According to ML-r²SCAN shifted to the HSE06 gap, monoclinic K$_3$Sr$_2$SbO$_6$ (C2/m, #12) has a birefringence at 589 nm of 0.035. According to an ML model of an independent-particle absorption spectrum (r²SCAN, shifted to HSE06's gap), rhombohedral Zn$_3$In$_2$Se$_6$ (R3, #146) has a birefringence at 589 nm of 0.049. According to ML-r²SCAN shifted to the HSE06 gap, hexagonal Na$_5$AgAs$_2$ (P6$_3$/mmc, #194) has a birefringence at 589 nm of 1.20. According to ML-r²SCAN shifted to the HSE06 gap, tetragonal NaOsMo$_2$O$_8$ (I-4, #82) has a birefringence at 589 nm of 0.70. At the ML-r²SCAN shifted to the HSE06 gap level, orthorhombic PbWO$_4$ (Pnna, #52) shows a birefringence at 589 nm of 0.120. At the ML-r²SCAN shifted to the HSE06 gap level, cubic Sr$_2$ZrSnO$_6$ (Fm-3m, #225) shows a birefringence at 589 nm of 0.0078. According to ML-r²SCAN+rVV10 shifted to the HSE06 gap, tetragonal Te$_2$AsI (I-42d, #122) has a birefringence at 589 nm of 0.93. According to ML-r²SCAN+rVV10 shifted to the HSE06 gap, triclinic TlBi$_{11}$O$_6$F$_{24}$ (P1, #1) has a birefringence at 589 nm of 0.047. At the ML-r²SCAN+rVV10 shifted to the HSE06 gap level, triclinic Rb$_4$PrTaTe$_8$ (P-1, #2) shows a birefringence at 589 nm of 0.97. At the ML-r²SCAN shifted to the HSE06 gap level, RbPaMnO5 (P1) shows a birefringence at 589 nm of 0.26. According to ML-r²SCAN shifted to the HSE06 gap, tetragonal Tb$_2$Th$_2$O$_7$ (P4$_1$2$_1$2, #92) has a birefringence at 589 nm of 0.0095. At the ML-r²SCAN+rVV10 shifted to the HSE06 gap level, triclinic CuInBrCl$_3$ (P1, #1) shows a birefringence at 589 nm of 0.121.